Calculated results with some random noise added

## cubic yttrium sesquioxide (space group Ia-3), N substituting for O complexed with F substituting for O
approximate HSE06 results
E<sub>bind</sub> for F<sub>O</sub><sup>•</sup> + N<sub>O</sub><sup>••</sup> -> (F<sub>O</sub>-N<sub>O</sub>)<sup>•••</sup> (positive if bound): -0.79 eV

## aluminium nitride (AlN), Zr substituting for Al complexed with Zr substituting for Al
approximate HSE06 results
E<sub>bind</sub> for neutral pair from neutral constituents (positive if bound): 1.24 eV

## gallium mononitride (GaN), S substituting for N complexed with C substituting for Ga
approximate HSE06 results
(+1/+2) defect level above the top of the valence band: 2.46 eV

## 4H-carborundum (space group P6<sub>3</sub>mc), F interstitial defect complexed with vanadium substituting for Si
approximate HSE06 results
(0/+1) defect level below the bottom of the conduction band: 1.85 eV

## θ-aluminum(III) oxide (space group C2/m), interstitial P diffusion, q=+5
approximate r2SCAN results
remark: r2SCAN's barrier changed by +0.41 eV from the smaller supercell to the larger, so it may not be converged in the cell's size; In r2SCAN a form with the displaced host atom further from the guest, or the host further rearranged, lies up to 0.6 eV below the lowest compact form
migration barrier along [0 1 0]: 2.61 eV

## hafnium zirconate (HfZrO<sub>4</sub>) (space group Pc), Sr substituting for Hf complexed with La substituting for Zr, ordered arrangement of the alloy atoms
approximate HSE06 results
E<sub>bind</sub> for Fermi energy at the conduction band edge (positive if bound): -0.28 eV

## diamond cubic Si (space group Fd-3m), Ge on Si's site next to In on Si's site
approximate HSE06 results
remark: Ge_Si–In_Si(0) may not be converged
E<sub>bind</sub> for Ge<sub>Si</sub><sup>×</sup> + In<sub>Si</sub><sup>×</sup> -> (Ge<sub>Si</sub>-In<sub>Si</sub>)<sup>×</sup> (positive if bound): 0.41 eV

## polar orthorhombic hafnium(IV) oxide (space group Pca2<sub>1</sub>), interstitial S diffusion, q=+2
approximate r2SCAN results
migration barrier along [0 0 1]: 1.29 eV

## beta-trisilicon tetranitride, H interstitial defect complexed with O substituting for N
approximate HSE06 results
remark: the host may rearrange around O_N–H_i(0)
(0/+2) defect level above the top of the valence band: 1.75 eV

## ordered crystalline indium gallium zinc oxide (space group P2/m), interstitial Ge diffusion, q=+2
approximate r2SCAN results
migration barrier along [0 1 0]: 1.54 eV

## quartz-type germanium(IV) oxide, O vacancy complexed with Al substituting for Ge
approximate HSE06 results
(0/+1) defect level above the top of the valence band: 3.75 eV

## gallium monoarsenide (GaAs), Te substituting for As complexed with In substituting for Ga
approximate HSE06 results
E<sub>bind</sub> for In<sub>Ga</sub><sup>×</sup> + Te<sub>As</sub><sup>•</sup> -> (In<sub>Ga</sub>-Te<sub>As</sub>)<sup>•</sup> (positive if bound): -0.19 eV